Output of a DFT surrogate for real and hypothetical materials

| Compound | Space group | Theory | ε″ (interband, 3 eV) |
|---|---|---|---|
| HfZn2NiIr2Pd | #113 | ML-DFT-r2SCAN | 15 |
| Mn3Cu6PoS8 | #2 | ML-DFT-r2SCAN | 8 |
| Co4SiPt5 | #123 | ML-DFT-r2SCAN | 15 |
| NbAlGeSi | P4/nmm | ML-DFT-r2SCAN | 27 |
| Sc3Ni3Tc | #164 | ML-DFT-r2SCAN | 15 |
| Co2PdSn | #12 | ML-DFT-r2SCAN | 11 |
| Hf2Ga5 | #127 | ML-DFT-r2SCAN | 20 |
| SrYPt4 | #216 | ML-DFT-r2SCAN | 13 |
| ScPd4Sn | #216 | ML-DFT-r2SCAN | 13 |
| Co4NiPt | #47 | ML-DFT-r2SCAN | 15 |
| YBi2GaO8 | #65 | ML-DFT-r2SCAN | 2.5 |
| MgPt2Ag | #139 | ML-DFT-r2SCAN | 11 |
| NbCo12Re10W | Cmmm | ML-DFT-r2SCAN | 26 |
| ScNiRhAl | F-43m | ML-DFT-r2SCAN | 11 |
| Ta6V3Si12Rh | #26 | ML-DFT-r2SCAN | 17 |
| SrAg2Au3 | #191 | ML-DFT-r2SCAN | 4.7 |
| Sc4V6PbC5 | #188 | ML-DFT-r2SCAN | 13 |
| Sr2La2Sc3 | #166 | ML-DFT-r2SCAN | 6.9 |
| NiZn8 | #139 | ML-DFT-r2SCAN | 14 |
| Ni3In4Ga | #65 | ML-DFT-r2SCAN | 16 |
| BaMg3In3FeAgAu12 | #107 | ML-DFT-r2SCAN | 7.0 |
| Ba2CaScS4 | #10 | ML-r²SCAN+rVV10 | 0.41 |
| La5Y4Al5Te3 | #10 | ML-r²SCAN+rVV10 | 9 |
| Nb2LaZn3 | #194 | ML-DFT-r2SCAN | 14 |
| Sc4As2PS | P-3m1 | ML-DFT-r2SCAN | 11 |
| Ra2Ca2LaScGa2O2 | #166 | ML-DFT-r2SCAN | 7.5 |
| SrCu2Ga5 | #71 | ML-DFT-r2SCAN | 14 |
| Pd12In3Sb | #123 | ML-DFT-r2SCAN | 11 |
| Ag4ZnZr2 | #71 | ML-DFT-r2SCAN | 10 |
| Rh8FeAg3 | #123 | ML-DFT-r2SCAN | 13 |
| La2Rh5Si4 | #69 | ML-DFT-r2SCAN | 10 |
| Ca2YAu | #11 | ML-DFT-r2SCAN | 3.4 |